ML estimates for real and hypothetical materials (not first-principles results).

When Li3Y2InF12 [I41/a] is calculated with ML-r²SCAN, the static k value is 8.0.
We ran ML-PBEsol+U on Rb₃Sr₂UO₆ [C2/m] and found that its static k value is 12.9.
When KBa₄Bi₃O [I4/mcm] is calculated with ML-r2SCAN and r2SCAN+rVV10, the static k value is 15.7.
We ran ML-r2SCAN+U, with HSE06's ε∞ on Mg₂IrWO₆ [P2₁/c] and found that its static k value is 22.0.
We ran ML-r²SCAN on ZnInAsTe [Pca2₁] and found that its static k value is 12.8.
When Sm2Sn2O7 [Fd-3m] is calculated with ML-r2SCANh, the static k value is 16.3.
We ran ML-r²SCAN on Ac₂ThV₃SbO₁₅ [P1] and found that its static k value is 13.9.
We ran ML-r²SCAN on HoLuSiPbO₇ [P1̄] and found that its static k value is 16.3.
We ran ML-r2SCAN and r2SCAN+rVV10 on sodium hexahydroxyplatinate [P3̄] and found that its static k value is 6.05.
We ran ML-r²SCAN on Sr(NO3)2 [Pa-3] and found that its static k value is 5.64.
When HgMgS₂ [P4̄m2] is calculated with ML-r²SCAN, the static k value is 12.0.
When Nd₂Ge₄O₁₁ [C2/c] is calculated with ML-r²SCAN, the static k value is 10.6.
When K₄O₃ [P2₁/m] is calculated with ML-r2SCAN and r2SCAN+rVV10, the static k value is 7.9.
We ran ML-HSEsol on lithium metathiogermanate [Cmc2₁] and found that its static k value is 7.0.
When Ac₂GeBr₂ [P3̄m1] is calculated with ML-PBEsol+U, the static k value is 23.5.
When Pm₂Dy₂BClO₇ [P2₁/c] is calculated with ML-r2SCAN and r2SCAN+rVV10, the static k value is 14.9.
When LiCeOTe [P4/nmm] is calculated with ML-r²SCAN, the static k value is 18.0.
When PbVO3 [P4mm] is calculated with ML-r2SCAN+U and HSE06, the static k value is 15.8.
When Ba₂BiNbO₆ [R3̄] is calculated with ML-r²SCAN, the static k value is 97.
We ran ML-r²SCAN on AgAu3Sc4O8 [P63/mmc] and found that its static k value is 14.0.
We ran ML-r2SCAN and r2SCAN+rVV10 on Zr7I6Br8 [C2] and found that its static k value is 10.2.
We ran ML-r2SCAN and r2SCAN+rVV10 on SmTe₇As₅ [P3̄c1] and found that its static k value is 68.
We ran ML-r2SCAN and r2SCAN+rVV10 on CsYSn₄S₁₀ [P1̄] and found that its static k value is 11.7.
We ran ML-HSE on C₇H₁₀O₅ [P2₁] and found that its static k value is 3.79.
We ran ML-r²SCAN on Sr₃CaB₈O₁₆ [P1̄] and found that its static k value is 6.8.
We ran ML-r²SCAN on BaSiS₃ [Pnma] and found that its static k value is 10.0.
We ran ML-r²SCAN on BaZnAlF7 [P21/c] and found that its static k value is 8.6.
We ran ML-HSEsol on LiInGe₂O₆ [Cc] and found that its static k value is 8.6.
We ran ML-r2SCAN and HSE06 on La₄CrMo₃N₁₂ [P2/m] and found that its static k value is 31.1.
We ran ML-PBEsol+U on NaFe3(SeO4)2(OH)6 [C2] and found that its static k value is 13.2.
When CdGa₂₅P₂₅S [R3] is calculated with ML-r2SCAN and r2SCAN+rVV10, the static k value is 11.3.
We ran ML-r²SCAN on NaTm(SO₄)₂ [P2₁/m] and found that its static k value is 7.1.